Machine-learning estimates, not calculations

α-Al2O3, nearest-neighbor pair of Nb replacing an Al atom and N in place of one O atom / surrogate HSE06 / stabilization energy of the pair in N_O(+3) + Nb_Al(+2) → N_O–Nb_Al(+5) -1.8 eV
c-elemental silicon, substitutional Pt adjacent to an interstitial vanadium atom / ML-hybrid DFT (HSE06) / binding energy of the complex (EF at midgap, energy released on pairing) 1.24 eV
4H-SiC (P63mc), Co on C's site next to interstitial N / ML-estimated HSE06 / binding energy for E_F pinned at the conduction band's bottom 0.29 eV
zinc-blende ZnS (F-43m), Zr on Zn's site next to a vacancy of S / surrogate HSE06 / pair binding energy at total charge 0 1.51 eV
rutile SnO2, complex of Ca at a Sn site and interstitial F / ML-HSE06 / binding energy (positive if they attract) (Ca_Sn(-1) + F_i(0) → Ca_Sn–F_i(-1)) 1.2 eV
zinc-blende AlAs (F-43m), C_As-W_Al pair / estimated HSE06 / reaction energy gain for C_As(-1) + W_Al(0) → C_As–W_Al(-1) 0.22 eV
HfO2 (Pca21), B_Hf-Fe_i complex / ML-predicted HSE06 / binding energy (attraction positive) for B_Hf(-1) + Fe_i(0) → B_Hf–Fe_i(-1) 1.29 eV
alpha-SnO, Te_O substitution next to an extra, interstitial Fe atom / surrogate HSE06 / binding energy (positive if they attract) (Te_O(0) + Fe_i(+1) → Te_O–Fe_i(+1)) 0.16 eV
α-quartz SiO2, F_O substitutional defect and a single Cu interstitial on neighbouring sites / ML-predicted HSE06 / neutral binding energy 4.15 eV
bixbyite Y2O3, In_Y substitution paired with a Li_Y substitution / estimated HSE06 / neutral binding energy 0.46 eV
hexagonal GaN, Cl at a site normally held by N with one Mn atom in an interstitial position as its nearest neighbour / ML-predicted HSE06 / reaction energy gain for Cl_N(0) + Mn_i(0) → Cl_N–Mn_i(0) 0.4 eV
bixbyite In2O3 (Ia-3), first-neighbour pair formed by a single I atom replacing O and the S-on-O substitution / ML-HSE06 / E_B (neutral) 0.28 eV
beta-Ga2O3, nearest-neighbor pair of germanium substituting for gallium and carbon on the gallium site / ML-predicted HSE06 / complex binding energy with E_F at the conduction band's bottom 0.46 eV
Hf0.5Zr0.5O2 in hafnia's polar orthorhombic form, with Hf and Zr in alternate (001) planes, Si occupying one Zr site adjacent to Ag on the Zr sublattice / estimated HSE06 / binding energy of the +1 complex 0.77 eV
cubic diamond (C), Be on C's site next to interstitial Mn / ML-predicted HSE06 / binding energy (positive if they attract) (Be_C(0) + Mn_i(+2) → Be_C–Mn_i(+2)) 4.56 eV
hexagonal La2O3 (P-3m1), F_O substitutional defect adjacent to Ag on the La sublattice / estimated HSE06 / binding energy (positive if they attract) (Fermi level at the conduction band's bottom) 0.52 eV
wurtzite AlN (P63mc), substitutional Ba on the Al sublattice next to Ti in place of one Al atom / surrogate HSE06 / pair binding energy (Ba_Al(-1) + Ti_Al(+1) → Ba_Al–Ti_Al(0)) 0.94 eV
alpha-Ge, first-neighbour pair formed by the K_Ge substitutional defect and the Be_Ge substitutional defect / estimated HSE06 / complex binding energy for total charge +1 1.64 eV
zinc-blende GaAs (F-43m), vacancy on the Ga sublattice as a nearest neighbour of Sr at a site normally held by Ga / surrogate HSE06 / binding energy for all-neutral constituents 1.41 eV
rutile GeO2, complex of Sc occupying one Ge site and the La_Ge substitutional defect at nearest-neighbour separation / ML-HSE06 / neutral binding energy 0.89 eV
rutile TiO2 (P42/mnm), C on the O sublattice and interstitial Co side by side / ML-HSE06 / fixed-charge binding energy for C_O(+5) + Co_i(+2) → C_O–Co_i(+7) 0 eV
h-BN (P63/mmc), substitutional Ga on the B site adjacent to a single N vacancy / ML-estimated HSE06 / binding energy in the neutral charge state 3.39 eV
wurtzite ZnO (P63mc), extra, interstitial Cr atom beside Hf at a Zn site / ML-estimated HSE06 / binding energy (positive if they attract) (Hf_Zn(+2) + Cr_i(+3) → Hf_Zn–Cr_i(+5)) -2.26 eV
rock-salt MgO, Sc_Mg-Co_i complex / ML-HSE06 / binding energy associated with Sc_Mg(+1) + Co_i(+2) → Sc_Mg–Co_i(+3) -0.99 eV